The (0001) surface of K<sub>2</sub>Sn<sub>2</sub>I<sub>3</sub>Br<sub>3</sub> in P31m, trigonal was studied in ML-r²SCAN+rVV10, where its surface formation energy equals 0.1 J m⁻².
Within ML-r²SCAN+rVV10, the (100) surface of CdAl<sub>2</sub>GeN<sub>4</sub> in Pmn2<sub>1</sub>, orthorhombic is found to have a surface formation energy of 2.2 J m⁻².
Within ML-r²SCAN, the (21-30) surface of SrAl<sub>2</sub>Ti<sub>2</sub> in P6<sub>3</sub>/mmc, hexagonal is found to have a surface formation energy of 1.1 J m⁻².
The (102) surface of LiZnGa<sub>3</sub>As<sub>4</sub> in P-42m, tetragonal was studied in ML-r²SCAN, where its surface formation energy equals 0.6 J m⁻².
Within ML-r²SCAN, the (001) surface of BaSrTiSe4 in P21/m is found to have a surface formation energy of 0.3 J m⁻².
The (311) surface of Sc<sub>2</sub>Ni<sub>3</sub>Ge<sub>4</sub> in Cmce, orthorhombic was studied in ML-r²SCAN, where its surface formation energy equals 1.4 J m⁻².
Within ML-r²SCAN, the (001) surface of SrLuCuSe<sub>3</sub> in Cmcm, orthorhombic is found to have a surface formation energy of 0.6 J m⁻².
The (0001) surface of Mn3RuRh12 in R3m was studied in ML-r²SCAN, where its surface formation energy equals 2.1 J m⁻².
Within ML-r²SCAN, the (101) surface of YPd<sub>6</sub>Rh<sub>6</sub> in Immm, orthorhombic is found to have a surface formation energy of 1.8 J m⁻².
Within ML-r²SCAN, the (201) surface of ScPdAu4 in C2/m is found to have a surface formation energy of 1.2 J m⁻².
The (001) surface of InSb<sub>3</sub>O<sub>6</sub> in P2<sub>1</sub>/m, monoclinic was studied in ML-r²SCAN+rVV10, where its surface formation energy equals 0.3 J m⁻².
The (021) surface of Li<sub>2</sub>GeTe<sub>3</sub> in Cc, monoclinic was studied in ML-r²SCAN, where its surface formation energy equals 0.3 J m⁻².
Within ML-r²SCAN, the (112) surface of Sr4TeMo3O12 in P4/mmm is found to have a surface formation energy of 0.6 J m⁻².
Within ML-r²SCAN, the (10-4) surface of TbGa18B5N24 in P1 is found to have a surface formation energy of 1.4 J m⁻².
Within ML-r²SCAN, the (110) surface of LiTi2N3 in C2/c is found to have a surface formation energy of 1.4 J m⁻².
The (010) surface of Ba2SnBi2 in Cmc21 was studied in ML-LDA, where its surface formation energy equals 0.5 J m⁻².